amorphous Zn$_{46}$Si$_{13}$Se$_{41}$
functional: ML-r2SCAN+rVV10
remark: a learned potential made the glass
mean coordination: 4.1

Ca$_{2}$HfO$_{4}$ (No. 14)
functional: ML-DFT-r2SCAN
vibrational free energy (298 K): 29 meV/atom